Machine-learning estimates, not calculations

[ML-HSE06] InGaZnO4 (space group P2/m), nearest-neighbour configuration of the F_i defect and the Fe interstitial, an ordered alloy: binding energy evaluated at the conduction band's bottom = 0.68 eV
[estimated HSE06] HfO2 (space group P21/c), Lu_Hf–V_Hf complex carrying total charge -5, monoclinic: diffusion barrier = 2.84 eV